Task: estimate the ML-r2SCAN+rVV10 with HSE06 band edges result for Li (110) on La2SiO5 (100).
Answer: Ec − EF at the interface 1.3 eV

Q: What does ML-r2SCAN+rVV10 with HSE06 band edges give for Ga(010) on LiYF4(112) (scheelite structure)?
A: The Ec − EF at the interface is 4.1 eV.

Q: What does ML-r2SCAN+rVV10 with HSE06 band edges give for Co (0001) on corundum-type In2O3 (11−20)?
A: The Ec − EF at the interface is -0.5 eV.

Task: estimate the ML-r2SCAN+rVV10 with HSE06 band edges result for Hf(0001) on InTaO4(010) (wolframite structure).
Answer: Ec − EF at the interface 1.1 eV

Task: estimate the ML-r2SCAN+rVV10 with HSE06 band edges result for Pd (111) on corundum-type Al2O3 (0001).
Answer: Ec − EF at the interface 5.8 eV

Task: estimate the ML-r2SCAN+rVV10 with HSE06 band edges result for Ru (0001) on KTaO3 (110).
Answer: Ec − EF at the interface -0.1 eV

Task: estimate the ML-r2SCAN+rVV10 with HSE06 band edges result for Au(111) on GeO2(110) (rutile structure).
Answer: Ec − EF at the interface 0.4 eV

Task: estimate the ML-r2SCAN+rVV10 with HSE06 band edges result for Rh (001) on TiO2-terminated BaTiO3 (001).
Answer: Ec − EF at the interface 0.4 eV

Task: estimate the ML-r2SCAN+rVV10 with HSE06 band edges result for Ni (111) on YAlO3 (010).
Answer: Ec − EF at the interface 4.1 eV

Q: What does ML-r2SCAN+rVV10 with HSE06 band edges give for Sc (0001) on KBr (110)?
A: The Ec − EF at the interface is 0.8 eV.

Task: estimate the ML-r2SCAN+rVV10 with HSE06 band edges result for In (101) on Ti-terminated PbTiO3 (100).
Answer: Ec − EF at the interface 0.6 eV

Task: estimate the ML-r2SCAN+rVV10 with HSE06 band edges result for Pt3Sn (111) on InTaO4 (−111).
Answer: Ec − EF at the interface 2.5 eV

Task: estimate the ML-r2SCAN+rVV10 with HSE06 band edges result for CuPd (110) on Mg-terminated KMgF3 (001).
Answer: Ec − EF at the interface 4.9 eV

Task: estimate the ML-r2SCAN+rVV10 with HSE06 band edges result for Os (0001) on LiTaO3 (11−20).
Answer: Ec − EF at the interface 1.8 eV

Q: What does ML-r2SCAN+rVV10 with HSE06 band edges give for Ni (001) on Ca-terminated CaZrO3 (010)?
A: The Ec − EF at the interface is 2.1 eV.

Q: What does ML-r2SCAN+rVV10 with HSE06 band edges give for Pt3Sn (111) on LiCl (001)?
A: The Ec − EF at the interface is 4.6 eV.